Properties predicted by machine learning for known or invented materials (not calculations):

## ordered In₀.₁₈₇₅Ga₀.₈₁₂₅ [Ima2, #46]
ML-r2SCAN results
estimated band gap: 0.0 eV

## As₇H₄Cl₂O₂ [P2₁/c, #14]
ML-HSE06 results
estimated band gap: 2.5 eV

## Cs2Dy6Pb6CO24 [P-1]
an ML model of an optimally tuned hybrid results
remark: 4f levels left out
estimated band gap: 3.1 eV

## rhombohedral InSe(0001) with a cubic Gd₂O₃(110) overlayer
ML-r²SCAN+rVV10 results
remark: this method failed a lab check
work of separation per unit area: 0.4 J m⁻²

## Zn(0001) on ZnO(11−20) (wurtzite structure)
ML-r²SCAN+rVV10 with HSE06 band edges results
φBn: 0.0 eV

## Ce(111) on TiSi2(010) (C49 structure)
ML-r²SCAN+rVV10 results
remark: this method failed a lab check
interface separation energy: 3.1 J m⁻²

## Ti(11-20)/SnSe₂ monolayer junction
ML-r²SCAN+rVV10 with HSE06 band edges results
remark: this method failed a lab check
φBn: 0.2 eV

## 75.7HfO₂-8.1Nb₂O₅-16.2SiO₂ glass (mol%)
ML-r2SCAN results
remark: a learned potential made the glass
low-frequency dielectric constant: 16

## BiMg3O5 [P-1], (101) surface, from the bulk band edges
ML-r²SCAN+rVV10 results
IP: 4.9 eV

## Ta₂MoNi [P4₂/mmc, #131], (210) face
ML-r2SCAN results
workfunction: 4.2 eV

## Os₂ZrZn [Fm-3m, #225], (100) face
ML-PBEsol results
workfunction: 4.1 eV

## Rb₃Al(IO₃)₆ [P-1, #2]
ML-HSE06 results
electronic contribution to the dielectric constant: 3.3

## Zr₄Ag₂WO₇ [R32, #155]
ML-r2SCAN results
E_f: -2.5 eV atom⁻¹

## RbCeZnSe₃ [Cmcm, #63]
ML-r²SCAN+rVV10 results
effective mass of holes: 31 m_e

## K₃Ir₉In₃Sn₈ [P-6m2, #187], neutral vacancy on the potassium sublattice, K-rich
ML-r2SCAN results
formation energy: 1.6 eV

## a-Hf₀.₈P₀.₂O₂.₁/4H-SiC interface
ML-r²SCAN with hybrid band edges results
remark: a learned potential made the glass; this method failed a lab check
conduction band offset (insulator relative to the semiconductor): 1.5 eV

## Si₀.₄₉Ca₀.₄₁Zr₀.₁O₁.₁₉₆N₀.₂₆₃ glass
ML-r2SCAN results
remark: a learned potential made the glass
low-frequency dielectric constant: 11

## MgBe₇S₈ [C2, #5]
ML-r²SCAN+rVV10 results
effective mass of electrons: 0.4 m_e

## ScSbO₄ [Cmmm, #65], (131) face, from the bulk band edges
ML-r2SCAN results
IP: 7.5 eV

## Sr₄B₆O₁₉ [P2₁, #4]
ML-HSE06 results
electronic contribution to the dielectric constant: 2.6

## ordered GeSe₀.₇₅S₀.₂₅ [Pmn2₁, #31], (110) face
ML-RPBE results
RPBE ΔE_ads(*N): 1.6 eV

## monolayer WSi2N4 on VN(100)
ML-r²SCAN+rVV10 results
unrelaxed work of separation W_sep: 0.4 J m⁻²

## HfCo3B2 [P6/mmm], (21-30) surface
ML-RPBE results
RPBE ΔE_ads(*N): -1.4 eV

## double-layer Hf₃Te₂
ML-r²SCAN+rVV10 results
remark: this method failed a lab check
separation energy per unit area: 0.46 J m⁻²